Estimated by a model fitted to DFT

With estimated HSE06, we obtain for one Ti atom in place of a host Hf atom immediately neighbouring a single Co interstitial in monoclinic HfO2 a binding energy of the 0 complex of 0.69 eV.

With surrogate HSE06, we obtain for F on Si's site next to N on C's site in 3C-SiC a binding energy (positive if they attract) (F_Si(-1) + N_C(+1) + e⁻ → F_Si–N_C(-1)) of 2.37 eV.